Properties predicted by machine learning for possibly hypothetical materials (not calculations).

Hf₅Sc₆CuC₈ in Amm2, no. 38 by ML-r2SCAN meta-GGA → ħω_p 2.28 eV
single-layer indium monoselenide in contact with copper (110) by ML-r2SCAN+rVV10 → unrelaxed W_sep 0.86 J m-2
Ca₃Y₄Mn₃Bi₆ in P-1, no. 2 by ML-r2SCAN+rVV10 → ħω_p 1.01 eV
Rb₁₂BaY₁₃SbS₂₅ in R3, no. 146 by ML-r2SCAN meta-GGA → E_form -2.08 eV/atom